According to ML-r2SCAN+rVV10, bilayer Al2GeI2 (remark: this method failed a lab check) has a work of separation of 0.207 J/m².
According to ML-r2SCAN+rVV10, bilayer Nb2Ge (remark: this method failed a lab check) has a work of separation of 0.413 J/m².
At the ML-r2SCAN+rVV10 level, bilayer CoAsS3 (remark: this method failed a lab check) shows a work of separation of 0.347 J/m².
According to ML-r2SCAN+rVV10, the PSe homobilayer (parent space group 194) (remark: this method failed a lab check) has a work of separation of 0.257 J/m².